Calculated results with some random noise added

- rutile stannic oxide (P42/mnm, no. 136), V_O-V_Sn pair: approximate hybrid DFT (HSE06) (remark: v_O–v_Sn(+2) can rearrange into a lower defect; the host may rearrange around v_O–v_Sn(+2); a lower state of v_O–v_Sn(+2) may be missing; v_O–v_Sn can rearrange into a lower defect; v_Sn(0) can rearrange into a lower defect; the host may rearrange around v_Sn(0); v_Sn can rearrange into a lower defect) binding energy of the complex for V_O²⁺ + V_Sn⁰ -> (V_O-V_Sn)²⁺ (energy cost of separating the pair) 2.26 eV
- boron nitride (BN) (F-43m, no. 216), C_B-V_B pair: approximate hybrid DFT (HSE06) binding energy of the complex for C_B⁺ + V_B⁰ -> (C_B-V_B)⁺ (energy cost of separating the pair) 0.21 eV